Surrogate-model predictions

compound, space group, case, theory, remark, result
diamond (C), -, B-vacancy complex, ML-estimated DFT-HSE06, -, binding energy E_b for neutral pair from neutral constituents (positive if bound) 3.88 eV
cubic BN, -, Ca dopant on a B site next to a N monovacancy, ML-DFT-HSE06, shallow levels aren't counted, (+1/+2) charge transition level above the VBM 1.42 eV
bixbyite In2O3, -, S dopant on an O site next to a W dopant on an In site, ML-estimated DFT-HSE06, shallow levels aren't counted, (+5/+7) charge transition level above the VBM 0.06 eV
beta-Si3N4, P63/m, P on N's site next to Zn on Si's site, estimated DFT-HSE06, shallow levels aren't counted, (+2/+3) charge transition level above the VBM 0.75 eV
alpha-Al2O3, #167, As dopant on an Al site next to a K dopant on an Al site, estimated DFT-HSE06, -, binding energy E_b for (As(Al)–K(Al))^{0} formed from As(Al)^{+2} + K(Al)^{-2} (positive if bound) 2.28 eV
monoclinic ZrO2, P21/c, Ga on Zr's site next to interstitial Cl, ML-estimated DFT-HSE06, -, binding energy E_b for neutral pair from neutral constituents (positive if bound) 2.66 eV
β-Ga2O3, C2/m, C on O's site next to Mo on Ga's site, ML-predicted DFT-HSE06, shallow levels aren't counted, (+3/+4) charge transition level above the VBM 1.63 eV
diamond-cubic Ge, #227, substitutional Si next to interstitial vanadium, estimated DFT-HSE06, -, binding energy E_b for (Si(Ge)–vanadium(i))^{0} formed from Si(Ge)^{0} + vanadium(i)^{0} (positive if bound) 0.13 eV
HfZrO4, Pc, "Ag on Hf's site next to Fe on Hf's site, an ordered alloy", estimated DFT-HSE06, -, binding energy E_b for (Ag(Hf)–Fe(Hf))^{-4} formed from Ag(Hf)^{-3} + Fe(Hf)^{-1} (positive if bound) -0.25 eV
4H-SiC, -, F dopant on a C site next to a C self-interstitial, estimated DFT-HSE06, shallow levels aren't counted, (0/+1) charge transition level below the CBM 0.95 eV
cubic Y2O3, #206, Ag dopant on an Y site next to a Sb dopant on an Y site, surrogate DFT-HSE06, -, binding energy E_b for (Ag(Y)–Sb(Y))^{-4} formed from Ag(Y)^{-2} + Sb(Y)^{-2} (positive if bound) -0.66 eV
indium gallium zinc oxide InGaZnO4, #10, "Hf dopant on a Ga site next to a Ti dopant on an In site, alloy in an ordered configuration", ML-DFT-HSE06, -, binding energy E_b for Fermi energy at the valence band edge (positive if bound) -0.11 eV
α-quartz GeO2, -, interstitial F next to interstitial Fe, surrogate DFT-HSE06, shallow levels aren't counted, (+1/+2) charge transition level below the CBM 5.37 eV
α-quartz SiO2, P3221, P on Si's site next to interstitial C, surrogate DFT-HSE06, -, binding energy E_b for (P(Si)–C(i))^{+3} formed from P(Si)^{+1} + C(i)^{+2} (positive if bound) -1.95 eV
zinc-blende GaAs, -, "interstitial Ta diffusion, q=0", surrogate DFT-r2SCAN, -, migration barrier 1.67 eV
zinc-blende InP, F-43m, S on P's site next to interstitial Cu, surrogate DFT-HSE06, shallow levels aren't counted, (0/+2) charge transition level above the VBM 1.31 eV
wurtzite GaN, P63mc, F on N's site next to interstitial Ga, ML-estimated DFT-HSE06, -, binding energy E_b for Fermi energy at mid-gap (positive if bound) -0.5 eV
rhombohedral AlLaO3, -, "interstitial Be diffusion, q=+2", surrogate DFT-r2SCAN, -, migration barrier 1.3 eV
CuAu-type GaInAs2, -, "Br dopant on an As site next to an As monovacancy, alloy in an ordered configuration", surrogate DFT-HSE06, shallow levels aren't counted, (+1/+3) charge transition level above the VBM 0.44 eV
fluorite-type CoSi2, -, vacancy-assisted diffusion of substitutional Ag on Si sites, ML-DFT-r2SCAN, -, migration barrier 1.86 eV
diamond cubic Si, #227, substitutional Pd next to substitutional Sn, estimated DFT-HSE06, shallow levels aren't counted, (-1/0) charge transition level above the VBM 0.97 eV
sinoite (Si2N2O), -, Mg dopant on a Si site next to a P dopant on a Si site, estimated DFT-HSE06, -, binding energy E_b for Fermi energy at the valence band edge (positive if bound) 0.28 eV
zinc-blende CdTe, #216, B dopant on a Cd site next to a Ge dopant on a Cd site, ML-estimated DFT-HSE06, -, binding energy E_b for (B(Cd)–Ge(Cd))^{+3} formed from B(Cd)^{+1} + Ge(Cd)^{+2} (positive if bound) -0.35 eV
cubic BAs, #216, Si dopant on a B site next to interstitial Cl, ML-predicted DFT-HSE06, -, binding energy E_b for (Si(B)–Cl(i))^{+1} formed from Si(B)^{+1} + Cl(i)^{0} (positive if bound) 0.17 eV
ZnTe, F-43m, S on Te's site next to interstitial N, surrogate DFT-HSE06, -, binding energy E_b for (S(Te)–N(i))^{0} formed from S(Te)^{0} + N(i)^{0} (positive if bound) 0.44 eV
monoclinic HfO2, -, Hf monovacancy next to interstitial Fe, ML-estimated DFT-HSE06, shallow levels aren't counted, (-3/-2) charge transition level above the VBM 3.88 eV
magnesium oxide MgO, #225, Cu dopant on a Mg site next to a Na dopant on a Mg site, ML-estimated DFT-HSE06, shallow levels aren't counted, (-1/0) charge transition level below the CBM 4.91 eV
2H-MoS2, P63/mmc, P on Mo's site next to Sb on Mo's site, estimated DFT-HSE06, -, binding energy E_b for neutral pair from neutral constituents (positive if bound) 0.28 eV
hcp Ru, -, vacancy-assisted diffusion of substitutional B on Ru sites, estimated DFT-r2SCAN, -, migration barrier 1.6 eV
wurtzite AlN, P63mc, C on N's site next to Mn on Al's site, ML-DFT-HSE06, -, binding energy E_b for (C(N)–Mn(Al))^{+1} formed from C(N)^{0} + Mn(Al)^{+1} (positive if bound) 1.68 eV
rutile (TiO2), -, Nb dopant on a Ti site next to interstitial Na, surrogate DFT-HSE06, -, binding energy E_b for Fermi level at the host's own trapped hole's level (positive if bound) -0.04 eV
GaP, F-43m, "Sn migration by the interstitial mechanism, zinc-blende, charge +2", ML-DFT-r2SCAN, -, migration barrier 1.37 eV